{"compound": "Al2Be3C3", "space_group": "R3m", "method": "ML-DFT-r2SCAN", "B0 [GPa]": 183}
{"compound": "MnTeS", "space_group": "R3m", "method": "ML-r2SCAN+rVV10", "B0 [GPa]": 33}
{"compound": "Sc2ZrAc2SeO7", "space_group": "P2_1/m", "method": "ML-DFT-r2SCAN", "B0 [GPa]": 135}
{"compound": "PdZrGe2Te2", "space_group": "P4mm", "method": "ML-r2SCAN+rVV10", "B0 [GPa]": 59}
{"compound": "CaNb4C2As", "space_group": "P-6m2", "method": "ML-DFT-r2SCAN", "B0 [GPa]": 158}
{"compound": "Pd4InHgS12", "space_group": "P4/mmm", "method": "ML-r2SCAN+rVV10", "B0 [GPa]": 70}
{"compound": "Ni4Si3As", "space_group": "Pm", "method": "ML-DFT-r2SCAN", "B0 [GPa]": 167}
{"compound": "GaZnY3", "space_group": "Cmcm", "method": "ML-DFT-r2SCAN", "B0 [GPa]": 59}